compound, theory, remark, result
"junction between AgNbO3 and Sr0.5Ca0.5Sn0.25Ti0.75O3, strained to K0.5Ag0.5TaO3 (001)", an ML model of a dielectric-dependent hybrid with spin–orbit coupling, this method failed a lab check, band offset CBM(Sr0.5Ca0.5Sn0.25Ti0.75O3) − CBM(AgNbO3) 0.79 eV
"junction between β-Al0.75In0.5Ga0.75O3 and β-In0.25Al0.75GaO3, strained to β-Al0.25Ga1.75O3 (010)", an ML model of a dielectric-dependent hybrid with spin–orbit coupling, this method failed a lab check, band offset CBM(β-Al0.75In0.25GaO3) − CBM(β-Al0.75In0.5Ga0.75O3) 0.59 eV